Surrogate-model predictions

monoclinic HfO2 in P21/c, Be on Hf's site next to Si on Hf's site; ML-HSE; binding energy of the complex for (Be_Hf-Si_Hf)′′′ formed from Be_Hf′′ + Si_Hf′ (> 0 is attractive): 0.35 eV
rutile stannic oxide, C_O–Sb_Sn center; ML-predicted HSE; binding energy of the complex for (C_O-Sb_Sn)^••••••• formed from C_O^•••••• + Sb_Sn^• (> 0 is attractive): -2.09 eV
monoclinic indium gallium zinc oxide in P2/m, Sn_Ga–Li_i center, atomically ordered alloy; surrogate HSE; binding energy of the complex for E_F at midgap (> 0 is attractive): -0.34 eV
beta-Ga2O3 in C2/m, F on O's site next to Te on O's site; ML-predicted HSE; binding energy of the complex for Fermi level at the host's own trapped hole's level (> 0 is attractive): -0.87 eV
4H-carborundum, B_C–Br_Si center; ML-estimated HSE; binding energy of the complex for (B_C-Br_Si)^× formed from B_C′ + Br_Si^• (> 0 is attractive): 1.68 eV
wurtzite GaN in P63mc, La on Ga's site next to Zn on Ga's site; ML-estimated HSE; binding energy of the complex for E_F at the VBM (> 0 is attractive): 0.49 eV
wurtzite ZnO in P63mc, Ag on Zn's site next to As on O's site; ML-HSE; binding energy of the complex for neutral pair from neutral constituents (> 0 is attractive): 1.24 eV
α-quartz SiO2 in P3221, Ca on Si's site next to Hf on Si's site; ML-estimated HSE; binding energy of the complex for E_F at the CBM (> 0 is attractive): 0 eV
theta-aluminium oxide, Ag_Al–P_O center; estimated HSE; binding energy of the complex for (Ag_Al-P_O)^••••• formed from Ag_Al^• + P_O^•••• (> 0 is attractive): 4.6 eV
ZnTe in F-43m, Ge on Zn's site next to interstitial Cu; ML-HSE; binding energy of the complex for (Ge_Zn-Cu_i)^••• formed from Ge_Zn^•• + Cu_i^• (> 0 is attractive): -0.61 eV
hexagonal La2O3 in P-3m1, W on La's site next to interstitial K; ML-estimated HSE; binding energy of the complex for neutral pair from neutral constituents (> 0 is attractive): 1.2 eV
baddeleyite (zirconium oxide), C_O–Sn_Zr center; ML-predicted HSE; binding energy of the complex for (C_O-Sn_Zr)^•••• formed from C_O^•••• + Sn_Zr^× (> 0 is attractive): 1.09 eV
diamond cubic Si in Fd-3m, Ag on Si's site next to Au on Si's site; ML-estimated HSE; binding energy of the complex for (Ag_Si-Au_Si)^× formed from Ag_Si^× + Au_Si^× (> 0 is attractive): 1.72 eV
beta-trisilicon tetranitride, Be_Si–Br_N center; surrogate HSE; binding energy of the complex for E_F at midgap (> 0 is attractive): 3.83 eV
wurtzite aluminium nitride in P63mc, Be_Al–Fe_Al center; surrogate HSE; binding energy of the complex for (Be_Al-Fe_Al)^• formed from Be_Al^× + Fe_Al^• (> 0 is attractive): 0.14 eV
ZB gallium(III) arsenide, Mg_Ga–Be_i center; estimated HSE; binding energy of the complex for (Mg_Ga-Be_i)^• formed from Mg_Ga′ + Be_i^•• (> 0 is attractive): 0.9 eV
zinc-blende indium(III) phosphide, Nb_In–Vac_P center; ML-estimated HSE; binding energy of the complex for E_F at the VBM (> 0 is attractive): -0.9 eV
diamond-cubic germanium in Fd-3m, B_Ge–Li_Ge center; ML-estimated HSE; binding energy of the complex for (B_Ge-Li_Ge)^× formed from B_Ge′ + Li_Ge′ + 2 h⁺ (> 0 is attractive): 0.23 eV
tetragonal strontium titanium oxide in I4/mcm, B_Sr–Li_Ti center; ML-HSE; binding energy of the complex for (B_Sr-Li_Ti)′′′′ formed from B_Sr′ + Li_Ti′′′ (> 0 is attractive): 0.07 eV
monoclinic ordered Hf0.5Zr0.5O2 in Pc, Al_Zr–Re_Hf center, atomically ordered alloy; surrogate HSE; binding energy of the complex for (Al_Zr-Re_Hf)^••• formed from Al_Zr^× + Re_Hf^••• (> 0 is attractive): 0.32 eV
2H-WSe2 in P63/mmc, N on Se's site next to Na on W's site; ML-predicted HSE; binding energy of the complex for neutral pair from neutral constituents (> 0 is attractive): 0.89 eV
zinc-blende cadmium(II) telluride, Mg_Cd–Vac_Te center; ML-estimated HSE; binding energy of the complex for neutral pair from neutral constituents (> 0 is attractive): 0.14 eV
zircon-type ZrSiO4, F_O–S_O center; surrogate HSE; binding energy of the complex for (F_O-S_O)^••••• formed from F_O^• + S_O^•••• (> 0 is attractive): -1.01 eV
Si2N2O in Cmc21, As on N's site next to interstitial Ni; ML-HSE; binding energy of the complex for E_F at the VBM (> 0 is attractive): -0.55 eV
zinc-blende aluminium arsenide in F-43m, Ga_Al–Cl_i center; ML-HSE; binding energy of the complex for E_F at midgap (> 0 is attractive): 0.15 eV
hafnon (hafnium orthosilicate), Ge_Si–N_O center; ML-predicted HSE; binding energy of the complex for E_F at midgap (> 0 is attractive): 0.34 eV
cubic boron nitride in F-43m, C_B–Ti_B center; ML-estimated HSE; binding energy of the complex for neutral pair from neutral constituents (> 0 is attractive): 1.47 eV
zinc-blende Si0.5Ge0.5 in F-43m, B_Ge–O_Ge center, atomically ordered alloy; surrogate HSE; binding energy of the complex for E_F at the CBM (> 0 is attractive): 0.05 eV
cubic indium sesquioxide, C_In–Lu_In center; ML-predicted HSE; binding energy of the complex for neutral pair from neutral constituents (> 0 is attractive): 0.36 eV
cubic diamond (carbon), Mo_C–H_i center; estimated HSE; binding energy of the complex for (Mo_C-H_i)^× formed from Mo_C^× + H_i^× (> 0 is attractive): 2.29 eV
molybdenite (molybdenum(IV) sulfide) in P63/mmc, F_S–Hf_Mo center; ML-estimated HSE; binding energy of the complex for (F_S-Hf_Mo)′′ formed from F_S^× + Hf_Mo′′ (> 0 is attractive): 0.78 eV